Q: What does ML-r2SCAN give for Ba2Ta2SnO8 (Cmmm, orthorhombic)?
A: The shear elastic modulus is 61 GPa.

Q: What does ML-r2SCAN give for LaCu2ScO2Se2 (P4mm, tetragonal) (remark: without LO-TO splitting)?
A: The highest Γ-point phonon frequency is 496 1/cm.